Note: every value here is a machine-learned estimate of the named method's result; none was calculated or measured. Some random noise has been added.

For the Li interstitial adjacent to As substituting for O in wurtzite ZnO, we find the estimated HSE06 neutral complex binding energy to be 1.7 eV.
Entry for interstitial Sc at the interface between TiAl2 and Ge(001) (remark: an idealized interface): estimated r2SCAN interface segregation energy (referenced to the dopant inside the semiconductor, negative if the best interface site attracts it) = -1.9 eV.
In the case of the Zr_i defect where Sn meets Si(110) (remark: an idealized interface), the dopant segregation energy (positive if the dopant prefers the semiconductor interior to every interface site) from estimated r2SCAN is -2.49 eV.
In estimated HSE06, the defect-pair binding energy (all species neutral, positive for attraction) associated with a complex of the Pd_i defect and interstitial Mo at nearest-neighbour separation in Cu2O is about 2.2 eV.
If you need the impurity-modified work of separation for the Al3Sc(111)/rhombohedral trifluoride-type AlF3(01-12) boundary decorated with 9.7 atoms/nm² of Cl (remark: not checked against measurements), estimated r2SCAN gives about 0.0 J/m².
Q: What is the estimated HSE06 incremental binding energy (separate cluster and interstitial minus the combined complex, all neutral) for an interstitial Ti atom added to the vacancy-centred S2V cluster in Ge (Fd-3m)? A: 2.6 eV.
The value we adopt for the estimated r2SCAN interfacial work of separation of a layer of Zn(0001) on a substrate of β-YF3-type YF3(010) with 1/3 ML of Mn sandwiched between them (remark: not checked against measurements) is about 0.0 J/m².
Q: What is the estimated HSE06 pairing energy (isolated neutral defects minus neutral pair, positive if bound) for a single Ba atom replacing Al in the first coordination shell of the Nb interstitial in α-Al2O3? A: 6.80 eV.
System: one Co atom in an interstitial position immediately neighbouring interstitial O in silicon (remark: all defects neutral); functional: estimated HSE06; defect-pair binding energy: 0.5 eV.
The short answer is that the estimated HSE06 neutral-pair binding energy (positive when the pair is more stable than its separate neutral parts) for substitutional N on the Ge site immediately neighbouring Ru at an interstitial site in germanium is 2.1 eV.
Evaluating the work of separation (relaxed, with the impurity staying on whichever surface gives the lower energy) for Ta(110) on Fe2P-type Pd2Si(10-11) with N at 3.5 atoms per nm² where the two meet (remark: not checked against measurements) with estimated r2SCAN gives about 2.6 J/m2.
Method: estimated HSE06; property: incremental interstitial binding energy; structure: O at an interstitial site attached to a vacancy with one Mg on neighbouring lattice sites in silicon (remark: all defects neutral); value: 1.7 eV.
The value we adopt for the estimated r2SCAN+rVV10 relaxed adhesion energy (work per area to split the interface, minimized over which surface keeps the impurity) of the Sb(0001)/wurtzite-type GaN(11-20) junction incorporating C at 8.8 atoms per nm² (remark: this method failed its lab check) is 0.41 J/m².
With the estimated r2SCAN functional, the separation energy per unit area (after relaxation, impurity kept on the side that minimizes the energy) for an interface holding 11.3 atoms of P per square nanometre between Ir(111) and baddeleyite-type ZrO2(-111) (remark: not checked against measurements) works out to 0.3 J/m².
The estimated HSE06 value of the pair binding energy for Si with a single Na atom replacing Si sitting right next to B at a site normally held by Si (remark: all defects neutral) is 1.01 eV.
Within estimated r2SCAN, the dopant segregation energy (positive if the dopant prefers the semiconductor interior to every interface site) for one Ti atom in an interstitial position at the boundary between Si(111) and a film of Ta2Co (remark: an idealized interface) comes to -2.48 eV.
